Predictions of a model fitted to DFT for known or invented materials (not first-principles results).

compound, space group, case, method, remark, result
MgAg4, I4/m, -, ML-r2SCAN, -, resistivity ρ at 300 K 2.8 uOhm cm
"amorphous SiO2–La2O3–Al2O3 (71 mol% SiO2, 23.9 mol% La2O3, 5.2 mol% Al2O3)", -, -, ML-r2SCAN, a learned potential made the glass, ΔE_form -3.3 eV atom⁻¹
PuHfNp4N6O6, P21, -, ML-r2SCAN, -, high-frequency dielectric constant ε_∞ 10
Ni2SiO4, Imma, -, ML-r²SCAN+U+rVV10, -, modulus of elasticity in shear 104 GPa
amorphous Lu58Hf39Al3 oxide, -, -, ML-r²SCAN+rVV10, a learned potential made the glass, Young's modulus E 132 GPa
rhombohedral ZnB4As4S, "R3m, no. 160", -, "ML-HSE06 with spin-orbit coupling where it matters, averaged at 300 K, over all directions", -, HSE06 mean hole effective mass m_h* 0.4 mₑ
Sr3ZrSn2O9, P63/mcm, (10-10) surface, ML-r2SCAN, -, γ_surf 1.2 J/m2
In0.1875Al0.5Ga0.3125Sb/AlGaSb (62.5% Al) heterojunction on In0.75Al0.25As(110), -, -, ML-HSE06+SOC, this method failed a lab check, ΔE_c (Al0.625Ga0.375Sb relative to In0.1875Al0.5Ga0.3125Sb) 0.1 eV
monoclinic GaSnTaO6, "P2/c, no. 13", -, ML-r2SCAN, -, static dielectric constant κ 20
Hg0.5625Mg0.4375Te/Hg0.5Mg0.5Te on CdTe(001), -, -, ML-HSE06+SOC, this method failed a lab check, ΔE_c (Hg0.5Mg0.5Te relative to Hg0.5625Mg0.4375Te) 0.1 eV
Ca3Fe5Mo2N6O30, Imma, -, ML-HSE06, -, predicted band gap 2.4 eV
Rh (111) deposited on Sc2O3 (110), -, -, ML-r²SCAN+rVV10 with HSE06 band edges, -, E_c − E_F at the interface 2.7 eV
Fe56Co25B19 glass (at.%), -, -, ML-r2SCAN, a learned potential made the glass, per-atom formation energy 0.0 eV atom⁻¹
BaCoO3, Pnma, (100) surface, an ML model of the study of adsorption in HSE06 (starting from r²SCAN's structures), -, energy of adsorption of OH from the Heyd–Scuseria–Ernzerhof (HSE06) functional 1.4 eV
rhombohedral CeTh3C2O12, "R-3m, no. 166", -, ML-r2SCAN, -, m_h 2.7 mₑ
amorphous Ga20Ge17As15Te14Se34 (at.%), -, -, ML-r²SCAN+D3, a learned potential made the glass, ΔE_form -0.2 eV atom⁻¹
orthorhombic CoSi9Ni3, "Cmcm, no. 63", -, ML-r2SCAN, -, K_0 167 GPa
orthorhombic BaMg5Rh2, "Immm, no. 71", -, ML-r2SCAN, -, K_0 46 GPa
monoclinic Sc2MnAl8Cu, "P2/m, no. 10", -, ML-r2SCAN, -, modulus of elasticity in shear 64 GPa
MgZnHgSe3, C2, "(20-1) surface, from the bulk band edges", ML-r²SCAN+rVV10, -, valence band maximum below the vacuum level 6.1 eV
cubic AlAs (111)A on a tetragonal Ga2Te5 (121) substrate, -, -, ML-r²SCAN+rVV10, this method failed a lab check, work of separation (WoS) 1.0 J/m2
amorphous In15P13Te72 (at.%), -, -, ML-r²SCAN+rVV10, a learned potential made the glass, per-atom formation energy 0.0 eV atom⁻¹
Ca2AgGa, R3m, -, ML-r²SCAN+rVV10, -, ΔE_f -0.3 eV atom⁻¹
rhombohedral Hf5Ni7Au5Al3, "R3m, no. 160", -, ML-PBEsol, -, predicted band gap 0.0 eV
tetragonal Gd2Ge2In, "P4/mbm, no. 127", -, ML-r2SCAN, -, ΔE_f -0.8 eV atom⁻¹
amorphous Ge0.67Al0.25Sc0.08O1.29N0.36, -, -, ML-HSE06, a learned potential made the glass, predicted electronic band gap taking tail states into account 3.9 eV
hexagonal PaCr2PO10, "P63/mmc, no. 194", -, ML-HSE06, -, high-frequency dielectric constant ε_∞ 3.9
NiFe3O(PO4)3, P21/m, -, ML-r²SCAN+U, -, predicted band gap 2.3 eV
Ti, P6/mmm, dilute Si solute, ML-r2SCAN, -, dissolution energy from the elemental solute -1.3 eV
triclinic YZr4O9, "P1, no. 1", -, ML-r2SCAN, without LO-TO splitting, maximum zone-center phonon frequency (no LO-TO splitting) 681 1/cm
GeSn (6.25% Sn)/AlGaAs (68.75% Al) heterojunction on GaAs(001), -, -, ML-HSE06+SOC, this method failed a lab check, ΔE_v (Ge0.9375Sn0.0625 relative to Al0.6875Ga0.3125As) 1.2 eV
hexagonal Mn2Al12ZnW6, "P-6m2, no. 187", -, ML-r2SCAN, -, unscreened plasma frequency 2.7 eV